At the ML-r2SCAN+rVV10 with HSE06 band edges level, a Nd-on-Sr substitution (Nd$_{\mathrm{Sr}}$) in tetragonal AsOSbSr$_4$ (I4mm) (under the most favorable growth conditions for the defect) (remark: further charges may be stable) shows a defect formation energy at mid-gap of -0.20 eV. According to ML-r2SCAN with HSE06 band edges, H in an interstitial position (H$_{\mathrm{i}}$) in monoclinic Ca$_4$N$_4$Si (P2$_1$/c) (under the most favorable growth conditions for the defect) (remark: further charges may be stable) has a defect formation energy at mid-gap of 0.25 eV. At the ML-r2SCAN with HSE06 band edges level, the Nb self-interstitial (Nb$_{\mathrm{i}}$) in monoclinic KNbO$_8$P$_2$ (C2/c) (under the most favorable growth conditions for the defect) (remark: further charges may be stable) shows a defect formation energy at mid-gap of 0.03 eV. At the ML-r2SCAN+rVV10 with HSE06 band edges level, a Pd-on-Cd substitution (Pd$_{\mathrm{Cd}}$) in rhombohedral AlAsCdSe (R3m) (under the most favorable growth conditions for the defect) (remark: further charges may be stable) shows a defect formation energy at mid-gap of 1.94 eV. At the ML-r2SCAN with HSE06 band edges level, a La-on-Ca substitution (La$_{\mathrm{Ca}}$) in monoclinic Ca$_5$N$_6$Si$_2$ (C2/m) (under the most favorable growth conditions for the defect) (remark: further charges may be stable) shows a defect formation energy at mid-gap of 0.10 eV. At the ML-r2SCAN with HSE06 band edges level, F on O's site in Ga2O3 (C2/m) (in the growth that favours it most) (remark: further charges may be stable) shows a defect formation energy at mid-gap of -0.87 eV. At the ML model of the study of a defect (r2SCAN, against HSE06's band edges) level, a Cl-on-O substitution (Cl$_{\mathrm{O}}$) in monoclinic Al$_2$O$_7$Si$_2$ (C2/c) (remark: further charges may be stable) shows a ΔE$_f$ of the defect at midgap under optimal growth conditions for its formation of 1.53 eV. At the ML-r2SCAN with HSE06 band edges level, the Ba self-interstitial (Ba$_{\mathrm{i}}$) in hexagonal AgBaP (P6$_3$/mmc) (under the most favorable growth conditions for the defect) (remark: further charges may be stable) shows a defect formation energy at mid-gap of 4.82 eV. According to an ML model of the study of a defect (r2SCAN+rVV10, against HSE06's band edges), N in an interstitial position (N$_{\mathrm{i}}$) in monoclinic Cu$_2$HgSSiTe$_3$ (Cm) (remark: further charges may be stable) has a ΔE$_f$ of the defect at midgap under optimal growth conditions for its formation of 3.66 eV. At the ML model of the study of a defect (r2SCAN, against HSE06's band edges) level, a P-on-S substitution (P$_{\mathrm{S}}$) in orthorhombic discandium trisulfide (Fddd) (remark: further charges may be stable) shows a ΔE$_f$ of the defect at midgap under optimal growth conditions for its formation of 1.49 eV. At the ML-r2SCAN with HSE06 band edges level, Mn on Al's site in Al3TiN4 (Pmn21) (in the growth that favours it most) (remark: further charges may be stable) shows a defect formation energy at mid-gap of 0.57 eV. According to ML-r2SCAN with HSE06 band edges, a Li-on-Mg substitution (Li$_{\mathrm{Mg}}$) in monoclinic HfMg$_2$O$_4$ (C2/m) (under the most favorable growth conditions for the defect) (remark: further charges may be stable) has a defect formation energy at mid-gap of -0.01 eV. At the ML-r2SCAN+rVV10 with HSE06 band edges level, Zr on In's site in In2Te3 (I41md) (in the growth that favours it most) (remark: further charges may be stable) shows a defect formation energy at mid-gap of 1.68 eV. At the ML model of the study of a defect (r2SCAN+rVV10, against HSE06's band edges) level, Zn in an interstitial position (Zn$_{\mathrm{i}}$) in monoclinic CuKLu$_6$Mg$_2$S$_{12}$ (Cm) (remark: further charges may be stable) shows a ΔE$_f$ of the defect at midgap under optimal growth conditions for its formation of 1.68 eV. According to ML-r2SCAN with HSE06 band edges, Zr on Pr's site in Na5Pr4Si4O16F (I-4) (in the growth that favours it most) (remark: further charges may be stable) has a defect formation energy at mid-gap of -0.31 eV. At the ML-r2SCAN with HSE06 band edges level, Na on Ca's site in CaIn2S4 (Cccm) (in the growth that favours it most) (remark: further charges may be stable) shows a defect formation energy at mid-gap of 0.30 eV.